Formula & Symmetry & Case & Method & Hydrogen adsorption energy E$_{ads}$ at the HSE06-D4 level [eV] \\
\hline
Zr$_{6}$CoSb$_{2}$ & P$\bar{6}$2m, hexagonal & (11$\bar{2}$1) face & an ML model of the study of adsorption in HSE06+D4 (starting from r2SCAN's structures) & -1.55 \\
Hf15Ti4C16As4 & R-3m & (10-14) surface & an ML model of the study of adsorption in HSE06+D4 (starting from r2SCAN's structures) & -0.86 \\